Output of a DFT surrogate for materials that may not exist

## MnSc₂O₄ (Imma), Sc–Mn exchange defect, charge: 0
ML-r²SCAN results
antisite pair formation energy (nearby sites): -0.10 eV